Estimates, from a fitted model

# ML-estimated work function [electron volts]
MnBi1.24Sb0.76Te4: 4.6
Zr0.2Hf0.8C0.91: 4.0
MnZrO3: 4.2
ScC2: 4.4
Ni2O (I4/mmm): 4.8
Sr2EuCl7: 4.6
P0.2Sn0.8: 4.3
Zr0.92Hf0.08Se2: 5.3
Si0.07Sn0.93: 4.4
CrPSe4: 4.9
SiSe3: 5.1
Xe0.94Tl0.06: 3.7
Y5.87Co0.4Ir0.6 (Pm-3m, no. 221): 3.2
fluorine: 6.5
CaAl2C2: 3.2
RbAs2Ru2: 1.5
Cs2Sn2Hg3S8: 4.9
Tl1.2In0.8O3: 5.5
Zr4In9Te18: 4.6
La0.31Ca0.69B6: 2.6
Mn0.92Au0.08B: 4.5
Bi5Te5Br3Cl2: 5.4
Al8Ga2MoAs12: 4.9
In3GaSb4: 4.5
Gd10Si17 (Imm2, no. 44): 3.9
LaGa1.54Si0.46: 3.5
Ba0.37Sr0.63 (Im-3m): 2.5
Zr0.05Ho0.95 (P63/mmc, no. 194): 3.2
PbBi1.4Sb0.6Te4: 5.1
Yb2Ni12Sb7: 4.3
PdCuO2: 5.7
Ge0.6Al0.4: 4.5